Q: What does ML-r2SCAN+rVV10 give for a Si3Ge(110) [diamond structure (100)]/TiN(100) junction (remark: this method failed a lab check)?
A: The work per unit area to separate the interface into two free surfaces is 1.48 J m-2.

Q: What does ML-r2SCAN+rVV10 give for an AlInP2(100) [zincblende (110)]/Cu(110) junction, lattice match 3 (remark: this method failed a lab check)?
A: The work per unit area to separate the interface into two free surfaces is 2.17 J m-2.

Q: What does ML-r2SCAN+rVV10 give for Fm-3m Ir(110) on Fd-3m YPt2(110) (remark: this method failed a lab check)?
A: The work per unit area to separate the interface into two free surfaces is 4.79 J m-2.

Q: What does ML-r2SCAN+rVV10 give for Fm-3m Ag(100) on Cmc21 Si2N2O(100) (remark: this method failed a lab check)?
A: The work per unit area to separate the interface into two free surfaces is 1.77 J m-2.

Task: estimate the ML-r2SCAN+rVV10 result for Pmmn Ag3Sn(001) on R-3m CuGaO2(01-12) (remark: this method failed a lab check).
Answer: work per unit area to separate the interface into two free surfaces 0.81 J m-2

Task: estimate the ML-r2SCAN+rVV10 result for an AlInN2(100) [wurtzite (11-20)]/Bi2OS2(001) junction (remark: this method failed a lab check).
Answer: work per unit area to separate the interface into two free surfaces 1.46 J m-2

Task: estimate the ML-r2SCAN+rVV10 result for I-42m V3S(100) on Fm-3m Al(100) (remark: this method failed a lab check).
Answer: work per unit area to separate the interface into two free surfaces 2.92 J m-2

Task: estimate the ML-r2SCAN+rVV10 result for a TaS2(0001)/Sr3V2O8(01-15) junction (remark: this method failed a lab check).
Answer: work per unit area to separate the interface into two free surfaces 0.42 J m-2

Task: estimate the ML-r2SCAN+rVV10 result for an YMg(110)/ZrSiO4(100) junction (remark: this method failed a lab check).
Answer: work per unit area to separate the interface into two free surfaces 1.73 J m-2

Q: What does ML-r2SCAN+rVV10 give for a Cu(110)/TlF(001) junction, lattice match 2 (remark: this method failed a lab check)?
A: The work per unit area to separate the interface into two free surfaces is 0.91 J m-2.

Task: estimate the ML-r2SCAN+rVV10 result for a SiO2(001) (P41212)/SrCO3(001) junction (remark: this method failed a lab check).
Answer: work per unit area to separate the interface into two free surfaces 1.75 J m-2

Q: What does ML-r2SCAN+rVV10 give for a Pd(111)/hexagonal Si3N4(10-10) junction (remark: this method failed a lab check)?
A: The work per unit area to separate the interface into two free surfaces is 2.67 J m-2.

Q: What does ML-r2SCAN+rVV10 give for a SrIn2P2(0001)/LaNi2(110) junction (remark: this method failed a lab check)?
A: The work per unit area to separate the interface into two free surfaces is 2.51 J m-2.

Task: estimate the ML-r2SCAN+rVV10 result for Ccce AuSn4(010) on P21/c Ca3WO6(001), fit 4 (remark: this method failed a lab check).
Answer: work per unit area to separate the interface into two free surfaces 0.82 J m-2

Q: What does ML-r2SCAN+rVV10 give for a Fe(100)/TiS3(001) junction (remark: this method failed a lab check)?
A: The work per unit area to separate the interface into two free surfaces is 2.48 J m-2.

Q: What does ML-r2SCAN+rVV10 give for a Ti9Se2(100)/Ba4Sb2O(001) junction (remark: this method failed a lab check)?
A: The work per unit area to separate the interface into two free surfaces is 1.16 J m-2.